Estimates, from a fitted model

# ML-estimated band gap [eV]; ML-estimated thermal conductivity [W/(m K)]; ML-estimated enthalpy of formation [eV per atom]; ML-estimated highest optical phonon frequency [meV]; ML-estimated ε_∞
FeAl₀.₃₆Cr₀.₆₄O₂: 1.56, 4.6, -2.0, 83.7, 5.2
PrSCl: 2.94, 1.6, -2.6, 36.6, 5.3
ZrBe2Cd9Se13: 2.02, 1.3, -0.79, 57.2, 6.2
RbNb₃(TeSe₆)₂: 1.16, 0.9, -0.62, 38.5, 9.0
CdZn₄Se₀.₇₅S₀.₂₅Te₄: 1.97, 1.9, -0.62, 33.1, 7.0
KAg0.05Sr0.95CO3F: 5.10, 1.6, -2.6, 188, 2.41
Cs₂LaCu₃Se₄: 1.77, 0.59, -1.1, 26.8, 6.3
NaScAs₂PbO₈: 3.91, 1.4, -2.0, 115, 3.64
Hf₀.₈₃Al₀.₁₇N₁.₁₅: 2.19, 13, -1.8, 87.5, 7.8
PbTe₀.₄₃₂O₀.₀₁₈Se₀.₃₅S₀.₂ (No. 225): 0.35, 0.9, -0.44, 10.3, 23.2
Li₁.₂Ag₀.₈O: 2.56, 3.6, -1.3, 77.3, 4.45
La2Cu2Sn3Ir2O9: 1.39, 2.8, -1.9, 83.0, 6.3
Hg₃Bi₁.₈₈Sb₀.₁₂Se₂Br₈: 2.54, 0.33, -0.61, 27.5, 5.8
NdBa7O12: 3.34, 1.0, -2.6, 87.6, 3.74
ScAgSe₂O₆: 4.13, 1.3, -1.6, 107, 3.63
K₅SiP₃: 1.69, 1.2, -0.60, 66.1, 5.2
Cd₀.₈₈Hg₀.₁₂Se: 1.24, 1.9, -0.66, 25.1, 6.8
In₂Ag₂SnS₆: 1.71, 0.9, -0.53, 43.5, 6.8
NaGaS₂: 3.55, 3.5, -1.2, 47.9, 4.25
Al₂FeS₄: 1.93, 2.8, -1.2, 63.2, 5.9
Cs₃Sb₂Br₂.₅₃I₆.₄₇: 2.08, 0.27, -1.1, 22.1, 5.4
Tm₀.₉₆Dy₀.₀₄AgS₂: 2.42, 0.8, -1.5, 37.9, 6.4
CrMo₂Pb₂WO₁₃: 2.39, 1.2, -1.9, 124, 5.1
Ho₁.₈Yb₀.₂GdO₄Cl: 4.06, 2.7, -3.7, 81.3, 3.76